# ML estimates for materials that may not exist (not calculations)

formula; symmetry; theory; result
Cu₂NbTe₄F; Cmc2₁; ML-r²SCAN; E_coh per atom 3.66 eV/atom
Fe-Rh-Sn compound FeRh₄Sn₂; R3̄m; ML-r²SCAN; reflectance at a wavelength of 550 nm 54.4 %
bismuth palladium tin oxide (Bi₂PdSnO₇); Imma; ML-PBEsol; estimated lowest direct bandgap 0.56 eV
lanthanum bismuth oxide (La₄Bi₂O); I4/mmm; ML-r2SCAN+rVV10; solar absorptance of an opaque sample 56.4 %
Ba-Cu-Sn-Au compound Ba₄Cu₂SnAu; C2; ML-r²SCAN; optical dielectric constant (imaginary part, 633 nm) 11.1
BiIn2Se4; P4/nnc; ML-r2SCAN+rVV10; max. phononic bandgap width 13 cm^-1
hafnium cadmium cobalt silicide (Hf₃Cd₈Co₃Si₅); P3m1; ML-r²SCAN; Re(ε) at 633 nm 6.0
FeIn4; P4/mmm; ML-r²SCAN; volume per atom 23.4 Å³/atom